Task: estimate the ML-r2SCAN+rVV10 result for the hexagonal CdS (0001)B/hexagonal NbN (10-11) interface (remark: this method failed a lab check).
Answer: work of interfacial separation 2.84 J m⁻²

Task: estimate the ML-r2SCAN+rVV10 result for the tetragonal SnO2 (110)/orthorhombic SrZnO2 (001) interface (remark: this method failed a lab check).
Answer: work of interfacial separation 1.86 J m⁻²

Task: estimate the ML-r2SCAN+rVV10 result for the Ga2S3 (100) (C2/m)/zinc-blende ZnTe (110) interface (remark: this method failed a lab check).
Answer: work of interfacial separation 0.16 J m⁻²

Task: estimate the ML-r2SCAN+rVV10 result for the emplectite BiCuS2 (001)/orthorhombic LaInO3 (110) interface (remark: this method failed a lab check).
Answer: work of interfacial separation 0.91 J m⁻²

Q: What does ML-r2SCAN+rVV10 give for the trigonal Ge2Sb2Te5 (0001)/monoclinic SrBi2O4 (100) interface (remark: this method failed a lab check)?
A: The work of interfacial separation is 0.25 J m⁻².

Task: estimate the ML-r2SCAN+rVV10 result for the trigonal HfTe2 (0001)/TiSi2 (010) (Fddd) interface (remark: this method failed a lab check).
Answer: work of interfacial separation 0.60 J m⁻²

Task: estimate the ML-r2SCAN+rVV10 result for the η′-Cu6Sn5 (100)/tetragonal FePt (001) interface (remark: this method failed a lab check).
Answer: work of interfacial separation 3.24 J m⁻²

Task: estimate the ML-r2SCAN+rVV10 result for the fcc Pd (111)/cubic InP (110) interface (remark: this method failed a lab check).
Answer: work of interfacial separation 2.75 J m⁻²

Task: estimate the ML-r2SCAN+rVV10 result for the bcc Mo (111)/cubic CaO (100) interface, lattice match 2 (remark: this method failed a lab check).
Answer: work of interfacial separation 1.34 J m⁻²

Q: What does ML-r2SCAN+rVV10 give for Im-3m Na(110) on I4/mmm Nd2O2Te(102) (remark: this method failed a lab check)?
A: The work of interfacial separation is 0.60 J m⁻².

Task: estimate the ML-r2SCAN+rVV10 result for the olivine-type BeAl2O4 (101)/cubic Rb2S (111) interface, lattice match 2 (remark: this method failed a lab check).
Answer: work of interfacial separation 1.05 J m⁻²

Q: What does ML-r2SCAN+rVV10 give for the fluorite-type NiSi2 (111)/palmierite-type Ba3V2O8 (0001) interface (remark: this method failed a lab check)?
A: The work of interfacial separation is 0.43 J m⁻².